Estimates, from a fitted model

For each compound: ML-estimated Debye temperature [K]; ML-estimated bulk modulus [GPa]; ML-estimated shear modulus [GPa]; ML-estimated volume per atom [Å³/atom]; ML-estimated highest phonon frequency [cm⁻¹]
NiV6Sn6 | 363 112 69 17.4 309
As1 Ir1 La1 O1 | 279 116 51 18.3 458
Zn0.42Au0.58 | 187 135 27.8 15.8 173
ErMg2Fe9 (space group P63/mmc) | 381 114 57 14.2 355
DyCu3.02Ga8.98 | 342 93 51 16.2 260
Ba2 P2 Zn1 | 242 42.6 22.8 29 287
B2 Lu1 N1 Ni2 | 390 207 87 10.3 1001
SiBi4Te6S2 | 161 37.4 18.1 30 296
Ti2Pt1.8Pd0.2GaSb | 318 143 61 18.4 270
NiAsGe3 | 310 97 45.1 17.2 269
VRhAs0.85Sb0.15 | 348 164 69 14.8 306
In1 Pd1 Sr1 | 206 57 23.1 25 169
Ba2 Ge3 Li1 | 234 38.8 26.0 28 338
P1 Pb1 Pt1 | 232 122 45.9 20 381
Na2NiF4 | 450 59 32.0 12.0 511
P12 Pt1 Rh4 | 531 189 104 15.3 510